Machine-learning estimates, not calculations

Formula & Theory & Remark & Result \\
\hline
Pt$_3$Sn(111) in contact with Nb-terminated Nb$_2$AlC(0001) & ML-predicted r²SCAN+rVV10 & this method has passed no lab check, and failed one on pairs that react & interfacial cleavage energy 4.9 J m-2 \\
NdPt$_2$(100)/HfB$_{12}$(110) stack & ML-predicted r²SCAN+rVV10 & - & work of separation (WoS) 4 J m-2 \\
P4/mmm FePt(100) on I4/mmm TiGa3(112) & ML-predicted r²SCAN+rVV10 & - & work of separation (WoS) 3.9 J m-2 \\
R-3c Ga2O3(10-11) on P41212 TeO2(100) & ML-predicted r²SCAN+rVV10 & - & work of separation (WoS) 0.7 J m-2 \\
Ti(0001)/TiO(001) stack & ML-predicted r²SCAN+rVV10 & - & work of separation (WoS) 3.6 J m-2 \\
LaMg$_3$(100)/AlP(110) stack & ML-predicted r²SCAN+rVV10 & this method failed a lab check: work of separation & work of separation (WoS) 1.5 J m-2 \\
CuAl(11$\bar{2}$)/Mo$_3$B$_2$(201) stack & ML-predicted r²SCAN+rVV10 & - & work of separation (WoS) 4.1 J m-2 \\
HoS(100)/LuRh$_2$(100) stack & ML-predicted r²SCAN+rVV10 & - & work of separation (WoS) 2.3 J m-2 \\
KI(110) [Fm-3m] on top of Ag2BaSnSe4(001) [I222] & ML-predicted r²SCAN+rVV10 & - & work of separation (WoS) 0.4 J m-2 \\
TaSi$_2$(10$\bar{1}$0)/Ge(110) stack & ML-predicted r²SCAN+rVV10 & this method failed a lab check: work of separation & work of separation (WoS) 2.5 J m-2 \\
YSi(001)/Mo(110) stack & ML-predicted r²SCAN+rVV10 & - & work of separation (WoS) 3 J m-2 \\
HfB$_2$(10$\bar{1}$1)/HfRu(110) stack & ML-predicted r²SCAN+rVV10 & - & work of separation (WoS) 4.8 J m-2 \\
Ag(110)/LaH$_2$(111) stack & ML-predicted r²SCAN+rVV10 & - & work of separation (WoS) 1.5 J m-2 \\
TaRu(101)/TiS$_2$(0001) stack & ML-predicted r²SCAN+rVV10 & this method failed a lab check: work of separation & work of separation (WoS) 2.5 J m-2 \\
Cr$_5$B$_3$(112)/Rb$_2$PtS$_2$(011) stack & ML-predicted r²SCAN+rVV10 & this method failed a lab check: work of separation & work of separation (WoS) 1.5 J m-2 \\
hexagonal La(0001)/NiAs(10$\bar{1}$0) stack & ML-predicted r²SCAN+rVV10 & - & work of separation (WoS) 2.9 J m-2 \\
MgAu(110)/HfC(100) stack & ML-predicted r²SCAN+rVV10 & - & work of separation (WoS) 1.7 J m-2 \\
ThN(111)/hexagonal ZnS(10$\bar{1}$0) [4H polytype] stack & ML-predicted r²SCAN+rVV10 & this method failed a lab check: work of separation & work of separation (WoS) 2 J m-2 \\
Fm-3m CdO(100) on P42/mnm ZnSb2O6(100) & ML-predicted r²SCAN+rVV10 & - & work of separation (WoS) 0.8 J m-2 \\
Ru(10$\bar{1}$0)/Cs$_2$Se$_3$(010) stack & ML-predicted r²SCAN+rVV10 & this method failed a lab check: work of separation & work of separation (WoS) 1.5 J m-2 \\
PdCu$_3$(100)/monoclinic HfZrO$_4$(001) [ferroelectric hafnia (100)] stack & ML-predicted r²SCAN+rVV10 & this method failed a lab check: work of separation & work of separation (WoS) 1.4 J m-2 \\
Ba$_3$As$_2$O$_8$(0001)/MgBr$_2$(0001) stack & ML-predicted r²SCAN+rVV10 & - & work of separation (WoS) 0.2 J m-2 \\
TiRe(111)/Ge$_2$Sb$_2$Te$_5$(0001) stack & ML-predicted r²SCAN+rVV10 & this method failed a lab check: work of separation & work of separation (WoS) 2.7 J m-2 \\
VB$_2$(10$\bar{1}$1)/V(100) stack & ML-predicted r²SCAN+rVV10 & - & work of separation (WoS) 4.4 J m-2 \\
TmIn$_3$(110)/W$_2$C(111) stack & ML-predicted r²SCAN+rVV10 & - & work of separation (WoS) 3.3 J m-2 \\
NbC(100)/Pd$_3$S(110) stack & ML-predicted r²SCAN+rVV10 & - & work of separation (WoS) 2.2 J m-2 \\
TiAl(101) in contact with Si-terminated W$_5$Si$_3$(110) & ML-predicted r²SCAN+rVV10 & this method has passed no lab check, and failed one on pairs that react & interfacial cleavage energy 3.3 J m-2 \\
Fm-3m Au(100) on I-42d SiO2(100) & ML-predicted r²SCAN+rVV10 & this method failed a lab check: work of separation & work of separation (WoS) 1.4 J m-2 \\
Ru(10$\bar{1}$0)/LiTa$_3$O$_8$(010) stack & ML-predicted r²SCAN+rVV10 & this method failed a lab check: work of separation & work of separation (WoS) 1.8 J m-2 \\
MoB$_2$(10$\bar{1}$4)/Ti$_3$AlC$_2$(0001) stack & ML-predicted r²SCAN+rVV10 & - & work of separation (WoS) 4.8 J m-2 \\
ScSb(100)/CuInO$_2$(01$\bar{1}$2) stack & ML-predicted r²SCAN+rVV10 & this method failed a lab check: work of separation & work of separation (WoS) 1 J m-2 \\
CuAu(101) in contact with Na$_2$O(111) & ML-predicted r²SCAN+rVV10 & this method failed a lab check: a work of adhesion's change between two substrates & interfacial cleavage energy 0.6 J m-2 \\